Q: What does ML-hybrid DFT (HSE06) give for substitutional Zr on the Sr site (Zr_{Sr}) in strontium stannate in Pnma, #62 (remark: further charges may be stable)?
A: The E(0/+1) - E_VBM is 3.5 eV.

Q: What does ML-DFT (r2SCAN) give for Li24Nb7O28Si in P1, #1?
A: The estimated band gap E_g is 0.4 eV.

Q: What does ML-r2SCAN+rVV10 give for hexagonal Sr(10-11) deposited on perovskite GdScO3(100) (remark: this method failed a lab check)?
A: The work of separation is 1.1 J/m².

Q: What does ML-DFT (r2SCAN) give for ScY on amorphous HfSiO4 (remark: a learned potential made the glass)?
A: The work of separation W_sep without relaxation is 3.5 J/m².

Task: estimate the ML-HSE06+SOC result for the In0.8125Al0.125Ga0.0625As–InAs1−xSbx (x = 0.125) heterointerface (substrate: GaSb(001)) (remark: this method failed a lab check).
Answer: CBM of the second layer relative to the first layer -0.1 eV

Task: estimate the ML-r2SCAN+rVV10 result for a neutral Au monovacancy (V_{Au}) in AsAuCuSn in Pmn21, #31 (Au-rich).
Answer: E_form 0.8 eV

Q: What does ML-DFT (r2SCAN) give for Ba8BiHg2 in C2/m, #12?
A: The ω_p is 1.3 eV.

Task: estimate the ML-r2SCAN+rVV10 with HSE06 band edges result for ML SnSe/Zr(0001) (remark: this method failed a lab check).
Answer: electron Schottky barrier 0.8 eV